SnIrO$_{4}$ in P-3m1 / ML-r²SCAN / C$_{44}$: 69.2 GPa
Rb2NaAt3Pt3O18 in Ima2 / ML-r²SCAN+U / Poisson's coefficient ν: 0.249
PtAuIr in Fmmm / ML-r²SCAN / localized surface plasmon resonance quality factor −ε$_{1}$/ε$_{2}$ at 633 nm: 0.67
Ag$_{2}$PdFeF$_{7}$ in Imma, (110) surface, from the bulk band edges / ML-r²SCAN+U / electron affinity χ: 5.17 eV